Estimated by a model fitted to DFT

| crystal | space group | case | method | remark | result |
|---|---|---|---|---|---|
| 4H-SiC | - | Hf–Sn defect pair (Hf_Si–Sn_C) | surrogate HSE | - | binding energy (positive if they attract) (Hf_Si(0) + Sn_C(+1) → Hf_Si–Sn_C(+1)) 0.29 eV |
| wurtzite GaN | P63mc | F on N's site next to Sn on Ga's site | ML-predicted HSE | shallow levels aren't counted | transition level above valence band (+3/+1) 1.44 eV |
| monoclinic ZrO2 | P21/c, No. 14 | Ga–S defect pair (Ga_Zr–S_O) | ML-estimated HSE | shallow levels aren't counted | transition level below conduction band (+3/+1) 3.27 eV |
| alpha-Al2O3 | - | Hf–Sb defect pair (Hf_Al–Sb_Al) | ML-estimated HSE | shallow levels aren't counted | transition level above valence band (+3/+1) 3.85 eV |
| polar orthorhombic HfO2 | Pca21, No. 29 | Sc–W defect pair (Sc_Hf–W_Hf) | ML-estimated HSE | - | binding energy (positive if they attract) (Sc_Hf(-1) + W_Hf(-1) → Sc_Hf–W_Hf(-2)) -0.08 eV |
| β-Ga2O3 | C2/m, No. 12 | Al–Fe defect pair (Al_Ga–Fe_Ga) | ML-HSE | - | binding energy (positive if they attract) (Al_Ga(0) + Fe_Ga(+1) → Al_Ga–Fe_Ga(+1)) 0.03 eV |
| zinc blende SiGe | F-43m, No. 216 | vanadium on the Ge site next to a Si vacancy, atomically ordered alloy | surrogate HSE | - | binding energy (positive if they attract) (vanadium_Ge(-1) + v_Si(-1) → vanadium_Ge–v_Si(-2)) 1.06 eV |
| 2H-MoS2 | - | Hf–Se defect pair (Hf_Mo–Se_S) | surrogate HSE | shallow levels aren't counted | transition level above valence band (-1/-2) 0.61 eV |
| fluorite-type CaF2 | - | diffusion of interstitial Sb, q = +1 | ML-estimated HSE | - | migration barrier 1.09 eV |
| diamond cubic Si | Fd-3m | N on Si's site next to interstitial Na | ML-HSE | shallow levels aren't counted | transition level above valence band (+1/0) 0.07 eV |
| low quartz (SiO2) | - | Be–Fe defect pair (Be_Si–Fe_Si) | ML-estimated HSE | - | binding energy (positive if they attract) (Be_Si(-1) + Fe_Si(0) → Be_Si–Fe_Si(-1)) 1.27 eV |
| zinc blende GaAs | F-43m, No. 216 | Nb on the Ga site next to interstitial vanadium | ML-estimated HSE | - | binding energy (positive if they attract) (Nb_Ga(+1) + vanadium_i(+2) → Nb_Ga–vanadium_i(+3)) -0.17 eV |
| hexagonal La2O3 | - | diffusion of interstitial Ta, q = +2 | surrogate r²SCAN | - | migration barrier 1.72 eV |
| zinc blende InP | - | vacancy-mediated Ag diffusion on the In sublattice, q = -5 | surrogate HSE | - | migration barrier 1.69 eV |
| tetragonal GeO2 | - | B–Cu defect pair (B_Ge–Cu_i) | ML-estimated HSE | - | binding energy (positive if they attract) (B_Ge(-1) + Cu_i(+2) → B_Ge–Cu_i(+1)) 1.87 eV |
| β-Si3N4 | - | C–Na defect pair (C_N–Na_i) | ML-predicted HSE | shallow levels aren't counted | transition level above valence band (+1/0) 1.2 eV |
| BN | F-43m | Cl on N's site next to interstitial Fe | ML-estimated HSE | - | binding energy (positive if they attract) (Cl_N(+2) + Fe_i(0) → Cl_N–Fe_i(+2)) 0.25 eV |